Ba1 Pb2 S4 Sn1 (P2/m, monoclinic) by ML-r2SCAN+rVV10 → formation enthalpy with spin-orbit coupling -0.96 eV/atom
As2 Ru1 Se1 (Pmmm, orthorhombic) by ML-r²SCAN → formation enthalpy with spin-orbit coupling -0.28 eV/atom
AgAlSiSe4 (R3) by ML-r2SCAN+rVV10 → formation enthalpy with spin-orbit coupling -0.59 eV/atom
ScCoGe2 (Pbam) by ML-r²SCAN → formation enthalpy with spin-orbit coupling -0.55 eV/atom
Co5 P1 Tl1 (P4/mmm, tetragonal) by ML-r²SCAN → formation enthalpy with spin-orbit coupling 0.09 eV/atom
La1 Nb3 O9 (P2$_1$/m, monoclinic) by ML-r²SCAN → formation enthalpy with spin-orbit coupling -3.15 eV/atom
C1 O9 Te1 Zr3 (P1, triclinic) by ML-r²SCAN → formation enthalpy with spin-orbit coupling -2.72 eV/atom
Al1 C3 La1 Ru2 Sc5 (Cmcm, orthorhombic) by ML-r²SCAN → formation enthalpy with spin-orbit coupling -0.54 eV/atom
Ca1 Pd6 Zr1 (P4/mmm, tetragonal) by ML-r²SCAN → formation enthalpy with spin-orbit coupling -0.71 eV/atom
HgMg2 (I4/mmm) by ML-r²SCAN → formation enthalpy with spin-orbit coupling -0.21 eV/atom
Th3HfS2 (P-3m1) by ML-r²SCAN → formation enthalpy with spin-orbit coupling -1.28 eV/atom
Ga2 S1 Se2 (I4$_1$md, tetragonal) by ML-r2SCAN+rVV10 → formation enthalpy with spin-orbit coupling -0.70 eV/atom